Compound; Theory; Remark; Estimated E_Tauc [eV]
a-Al0.54Si0.46OxNy (N/(N+O) = 0.06); ML-r2SCAN with HSE06's shift; "a learned potential made the glass; this method failed a lab check"; 6.0
a-Ge13P17Se32Te38; ML-r2SCAN with HSE06's shift; "a learned potential made the glass; this method failed a lab check"; 0.9
a-Ti0.71La0.29O1.855; ML-r2SCAN with HSE06's shift; "a learned potential made the glass; this method failed a lab check"; 4.3
a-Si0.63Al0.31Ca0.06O1.785; ML-r2SCAN with HSE06's shift; "a learned potential made the glass; this method failed a lab check"; 6.7
amorphous Si85Ba15 oxynitride with 53% N; ML-r2SCAN with HSE06's shift; "a learned potential made the glass; this method failed a lab check"; 4.8
a-As30In7Se63; ML-r2SCAN with HSE06's shift; "a learned potential made the glass; this method failed a lab check"; 1.5
amorphous Zn32Sb7S61; ML-r2SCAN with HSE06's shift; "a learned potential made the glass; this method failed a lab check"; 2.1
amorphous Ag6Se58Te36; ML-r2SCAN with HSE06's shift; "a learned potential made the glass; this method failed a lab check"; 0.6